{"compound": "HfTeS3", "space_group": "No. 62", "method": "ML-r²SCAN+rVV10", "electron effective mass m* [m_0]": 0.56}
{"compound": "C7H9Cl3GaN", "space_group": "No. 44", "method": "ML-r²SCAN+rVV10", "electron effective mass m* [m_0]": 5.2}
{"compound": "Hg2PBr", "space_group": "No. 51", "method": "ML-r²SCAN+rVV10", "electron effective mass m* [m_0]": 0.167}
{"compound": "La2Mg2Te5 (lanthanum magnesium telluride)", "space_group": "No. 137", "method": "ML-r²SCAN+rVV10", "electron effective mass m* [m_0]": 0.50}
{"compound": "Fe2VO5 (iron vanadium oxide)", "space_group": "No. 91", "method": "ML-r²SCAN+U", "electron effective mass m* [m_0]": 8.0}
{"compound": "RbCe5S8 (rubidium cerium sulfide)", "space_group": "No. 12", "method": "ML-r²SCAN", "electron effective mass m* [m_0]": 6.4}
{"compound": "SrCa12Ni3O16 (strontium calcium nickel oxide)", "space_group": "No. 12", "method": "ML-r²SCAN", "electron effective mass m* [m_0]": 6.8}
{"compound": "Na2H2P2O7", "space_group": "No. 70", "method": "ML-r²SCAN", "electron effective mass m* [m_0]": 0.52}
{"compound": "ZnSAsO6", "space_group": "No. 102", "method": "ML-r²SCAN+U", "electron effective mass m* [m_0]": 0.52}
{"compound": "Ti15AsO24", "space_group": "No. 1", "method": "ML-r²SCAN+U", "electron effective mass m* [m_0]": 13.5}
{"compound": "P2SSe2", "space_group": "Pnma", "system": "carriers: electrons", "method": "ML-HSE06 with spin-orbit coupling where it matters, over all directions", "electron effective mass m* [m_0]": 0.44}
{"compound": "KScSn12Sb6Te23", "space_group": "No. 160", "method": "ML-r²SCAN+rVV10", "electron effective mass m* [m_0]": 0.33}
{"compound": "RaGa2B2O7", "space_group": "Cmcm", "method": "ML-HSE06 with spin-orbit coupling where it matters, over all directions", "electron effective mass m* [m_0]": 0.45}
{"compound": "CaSrSTe", "space_group": "No. 63", "method": "ML-r²SCAN+rVV10", "electron effective mass m* [m_0]": 0.46}
{"compound": "Sr2SiS4", "space_group": "No. 11", "method": "ML-r²SCAN+rVV10", "electron effective mass m* [m_0]": 0.79}
{"compound": "Na3PtRh3S8 (sodium platinum rhodium sulfide)", "space_group": "No. 166", "method": "ML-r²SCAN", "electron effective mass m* [m_0]": 0.53}
{"compound": "Ag4Sb2Se3", "space_group": "No. 82", "method": "ML-r²SCAN+rVV10", "electron effective mass m* [m_0]": 0.28}
{"compound": "Cd2SiTe4", "space_group": "No. 82", "method": "ML-r²SCAN", "electron effective mass m* [m_0]": 0.31}
{"compound": "Ti3Mn5C3F22", "space_group": "P-31c", "method": "ML-r²SCAN+U", "electron effective mass m* [m_0]": 39}
{"compound": "Ca6PtO8 (calcium platinum oxide)", "space_group": "No. 225", "method": "ML-r²SCAN", "electron effective mass m* [m_0]": 0.81}
{"compound": "LiMg2GaSe4 (lithium magnesium gallium selenide)", "space_group": "No. 121", "method": "ML-r²SCAN+rVV10", "electron effective mass m* [m_0]": 0.269}
{"compound": "CaYbInS4", "space_group": "Pnma", "method": "ML-r²SCAN+rVV10", "electron effective mass m* [m_0]": 15.5}
{"compound": "KSrMnBr5", "space_group": "C2/c", "method": "ML-r²SCAN+U+rVV10", "electron effective mass m* [m_0]": 0.46}
{"compound": "Ca3Y3SbSi2O14", "space_group": "No. 8", "method": "ML-r²SCAN", "electron effective mass m* [m_0]": 0.64}
{"compound": "Li2RuBr6 (lithium ruthenium bromide)", "space_group": "No. 148", "method": "ML-r²SCAN+U+rVV10", "electron effective mass m* [m_0]": 6.2}
{"compound": "Ca2Cd2ZrSi3O12", "space_group": "No. 142", "method": "ML-r²SCAN", "electron effective mass m* [m_0]": 0.50}
{"compound": "SnAs2Te4", "space_group": "R-3m", "method": "ML-r²SCAN+rVV10", "electron effective mass m* [m_0]": 0.160}
{"compound": "K2PdCl2F4", "space_group": "I4/mmm", "method": "ML-r²SCAN", "electron effective mass m* [m_0]": 0.85}
{"compound": "CsSiAsTe", "space_group": "P-43m", "method": "ML-r²SCAN", "electron effective mass m* [m_0]": 0.59}
{"compound": "Li2CdSnBr6 (lithium cadmium tin bromide)", "space_group": "No. 146", "method": "ML-r²SCAN+rVV10", "electron effective mass m* [m_0]": 0.78}
{"compound": "C23H32O6", "space_group": "No. 1", "method": "ML-r²SCAN+rVV10", "electron effective mass m* [m_0]": 11.5}
{"compound": "Sr8Hf3Sb4O24", "space_group": "No. 139", "method": "ML-r²SCAN", "electron effective mass m* [m_0]": 0.46}